Machine-learning estimates, not calculations

At the ML-estimated HSE06 level, scandium on the hafnium site beside lithium substituting for hafnium in monoclinic HfO2 shows a complex binding energy with E_F at mid-gap of -0.53 eV.
According to ML-HSE06, a missing C atom next to a Mn interstitial in zinc-blende SiC has a binding energy evaluated at the conduction band's bottom of 2.73 eV.
At the estimated HSE06 level, the Si_N-V_Ga pair in alpha-GaN shows a binding energy of the neutral pair of 4.69 eV.
At the ML-predicted HSE06 level, the Pd_Si-Si_i pair in c-Si shows a binding energy with pair and constituents neutral of 2.47 eV.